Rough figures, taken from calculations and perturbed at random.

Checked the approximate DFT (r2SCAN) energy barrier for three-dimensional migration for interstitial bromine (Br_i) diffusion in zinc-blende ZnSe (F-43m, no. 216, q = +1) and got about 0.8 eV.
The migration energy barrier Em parallel to the (0 0 1) plane obtained with approximate DFT (r2SCAN) for arsenic-vacancy-assisted migration of arsenic-site selenium in ordered zinc-blende InGaAs2 (P-4m2, no. 115, q = +2) (remark: The guest and the vacancy have formal charges of one sign, so they may repel, and be kept together only by the definition) is 2.46 eV.
Here the migration energy barrier Em parallel to the (0 0 1) plane for Sb migration by the interstitial mechanism in WSe2 (P63/mmc, bulk 2H, charge 0, unpaired electrons: 1) (remark: r2SCAN's barrier changed by -0.13 eV from the smaller supercell to the larger, so it may not be converged in the cell's size) is given by approximate DFT (r2SCAN) as about 0.1 eV.
At the approximate DFT (r2SCAN) level, the migration energy barrier Em parallel to the (0 0 1) plane for gallium-vacancy-assisted migration of gallium-site lanthanum in wurtzite gallium nitride (P63mc, no. 186, q = -3) is 2.7 eV.
The energy barrier for three-dimensional migration for Au migration by the interstitial mechanism in Ge (Fd-3m, diamond-cubic, charge +1), according to approximate DFT (r2SCAN), is 0.04 eV.
For interstitial chromium (Cr_i) diffusion in cuprite cuprous oxide (Pn-3m, no. 224, q = +1, unpaired electrons: 5) (remark: The search reached its limit of time before it had tried every likely hop, so a lower path is likelier than usual; In HSE06, in the smaller cell, the end of a hop relaxed to below the form that HSE06's barrier counts from, so that barrier may be too low by about 0.2 eV), the energy barrier for three-dimensional migration expected from approximate hybrid DFT (HSE06) is 0.5 eV.
Turning to titanium-vacancy-assisted migration of titanium-site silver in rock-salt titanium carbide (Fm-3m, no. 225) (remark: The search reached its limit of time before it had tried every likely hop, so a lower path is likelier than usual; The C atoms round a vacancy of Ti can bond to each other in many ways, of which a search meets only some), the approximate DFT (r2SCAN) energy barrier for three-dimensional migration amounts to 5.43 eV.
In the case of interstitial potassium (K_i) diffusion in wurtzite gallium nitride (P63mc, no. 186, q = +1), the migration energy barrier Em parallel to the (0 0 1) plane from approximate DFT (r2SCAN) is 0.57 eV.
We consider interstitial tantalum (Ta_i) diffusion in tetragonal strontium titanate (I4/mcm, no. 140, q = +5), for which the approximate DFT (r2SCAN) energy barrier for three-dimensional migration is about 3.5 eV.
For reference, the approximate DFT (r2SCAN) energy barrier for three-dimensional migration for Ru migration by the interstitial mechanism in SnO2 (P42/mnm, rutile, charge +2) (remark: At the highest saddle the closed shell isn't the lowest electronic state; If the spin changes on the way, to 2 unpaired electrons, the barrier in r2SCAN could be as low as 1.88 eV) is about 2.42 eV.
